ML estimates

an ML model of the study of adsorption in HSE06 (starting from r2SCAN's structures) run on intermetallic FeNiRh(0 0 1) surface (No. 74) finished: adsorption energy of H by HSE06 = -0.7 eV
ML-r²SCAN run on intermetallic Dy2Rh3Ga5(1 0 1) surface (No. 72) finished: adsorption energy of H by r2SCAN = -0.5 eV